{"compound": "CaAgP(10-10) [P-62m] covered by Bi2Ir2O7(111) [Fd-3m]", "method": "ML-r²SCAN+rVV10", "remark": "this method failed a lab check", "work of separation [J/m²]": 2.2}
{"compound": "Bi-II", "system": "Al in dilute solid solution", "method": "ML-r²SCAN+rVV10", "heat of solution from its element [eV]": 0.6}
{"compound": "a-Si-Te (42 at.% Te, balance Si)", "method": "ML-r²SCAN", "remark": "a learned potential made the glass", "static dielectric constant": 13}
{"compound": "a-Hf26.8Lu13.2O33N27", "method": "ML-r²SCAN+rVV10", "remark": "a learned potential made the glass", "formation energy [eV/atom]": -2.8}
{"compound": "a-SiO2/(Lu,Sm)Ox/a-HfO2 (Lu:Sm = 50:50 in the interlayer)", "method": "ML-r²SCAN", "remark": "a learned potential made the glass; this method failed a lab check; the HfO2 is largely crystalline", "threshold shift [V]": -0.37}
{"compound": "amorphous Si84Ta11Ti5 oxide", "method": "ML-r²SCAN", "remark": "a learned potential made the glass", "formation energy [eV/atom]": -2.9}
{"compound": "hafnium molybdenum oxide HfMo2O8", "space_group": "P-3m1", "method": "ML-optB86b-vdW", "estimated band gap [eV]": 3.3}
{"compound": "zinc indium selenide Zn3In2Se6", "space_group": "R3", "system": "Al-for-Zn substitution, growth conditions giving the lowest defect formation energy", "method": "ML-r²SCAN+rVV10 with HSE06 band edges", "remark": "further charges may be stable", "formation energy with Fermi level in mid gap [eV]": -0.1}